Machine-learning estimates, not calculations

| Compound | Functional | Remark | W$_{sep}$ [J m⁻²] |
|---|---|---|---|
| ScN(100) covered by CaI$_{2}$(0001) | ML-r2SCAN+rVV10 | - | 0.26 |
| ZnGa$_{2}$O$_{4}$(110) covered by In(001) | ML-r2SCAN+rVV10 | this method failed a lab check: work of separation | 1.06 |
| I-43m Pd16S7(110) on Pm-3m CsBr(110) | ML-r2SCAN+rVV10 | this method failed a lab check: work of separation | 0.77 |
| LiI(100) covered by KLaTe$_{2}$(10-14) | ML-r2SCAN+rVV10 | - | 0.28 |
| cubic GeTe(110) covered by Mg$_{2}$NF(001) | ML-r2SCAN+rVV10 | - | 0.49 |
| P42/mnm ZnF2(101) on R-3m LiCoO2(0001) | ML-r2SCAN+rVV10 | - | 0.99 |
| CrB(010) covered by ZrSiS(001) | ML-r2SCAN+rVV10 | - | 2.27 |
| P63/mmc Mo2GaC(0001) on P63/mmc NiSb(10-10) | ML-r2SCAN+rVV10 | - | 2.97 |
| MoP$_{2}$(111) covered by HoHg(111) | ML-r2SCAN+rVV10 | - | 2.68 |
| Pt$_{2}$B(0001) covered by monoclinic MoO$_{2}$(10-1) | ML-r2SCAN+rVV10 | - | 1.65 |
| R3m BaTiO3(11-20) on Fm-3m SrF2(110) | ML-r2SCAN+rVV10 | - | 0.91 |
| α-W(100) covered by V$_{5}$Si$_{3}$(110) | ML-r2SCAN+rVV10 | - | 6.47 |
| rhombohedral Al$_{2}$O$_{3}$(0001) covered by YP(100) | ML-r2SCAN+rVV10 | this method failed a lab check: work of separation | 1.43 |
| PbBr$_{2}$(100) covered by K$_{2}$PdCl$_{4}$(001) | ML-r2SCAN+rVV10 | - | 0.18 |
| BaZrO$_{3}$(100) covered by PrCd(100) | ML-r2SCAN+rVV10 | this method failed a lab check: work of separation | 1.67 |
| Im-3m Na(110) on P21/m MoTe2(001) | ML-r2SCAN+rVV10 | - | 0.84 |
| Cmcm CaAg(001) on Im-3m Na(100) | ML-r2SCAN+rVV10 | - | 0.79 |
| NbPd$_{3}$(112) covered by Co$_{2}$FeSi(110) | ML-r2SCAN+rVV10 | - | 3.97 |
| GdTaO$_{4}$(001) covered by MoN(11-20) | ML-r2SCAN+rVV10 | this method failed a lab check: work of separation | 2.66 |
| KYS$_{2}$(10-14) covered by Ba$_{2}$ZnN$_{2}$(001) | ML-r2SCAN+rVV10 | - | 1.19 |
| Zr$_{2}$Ni(211) covered by Ir$_{2}$Si(001) | ML-r2SCAN+rVV10 | - | 4.99 |
| P4/mmm CuAu(001) on Cmcm YGe(010) | ML-r2SCAN+rVV10 | - | 3.3 |
| Fm-3m TiC(100) on P42/mnm RuO2(101) | ML-r2SCAN+rVV10 | - | 2.05 |
| CaCd$_{2}$Sb$_{2}$(0001) covered by SiGe(110) | ML-r2SCAN+rVV10 | - | 1.06 |
| SrSb$_{2}$O$_{6}$(11-20) covered by Ti$_{8}$C$_{5}$(0001) | ML-r2SCAN+rVV10 | this method failed a lab check: work of separation | 5.2 |
| I-4 Ni3P(110) on Cmcm BaPd(010) | ML-r2SCAN+rVV10 | - | 1.5 |
| Ta$_{2}$C(10-10) covered by Ta$_{3}$B$_{2}$(100) | ML-r2SCAN+rVV10 | - | 5.72 |
| MgO$_{2}$H$_{2}$(0001) covered by Ca(100) | ML-r2SCAN+rVV10 | this method failed a lab check: work of separation | 0.41 |
| Ti$_{5}$Te$_{4}$(100) covered by Ni$_{2}$In$_{3}$(0001) | ML-r2SCAN+rVV10 | - | 1.05 |
| Bi(0001) on AlF3(11−20) (rhombohedral trifluoride structure) | ML-r2SCAN+rVV10 | this method failed a lab check: a work of adhesion's change between two substrates | 0.21 |
| MoO$_{3}$(100) covered by CuSbS$_{2}$(001) | ML-r2SCAN+rVV10 | - | 0.4 |
| PtCoO$_{2}$(0001) covered by Pt$_{3}$Si(110) | ML-r2SCAN+rVV10 | - | 5.1 |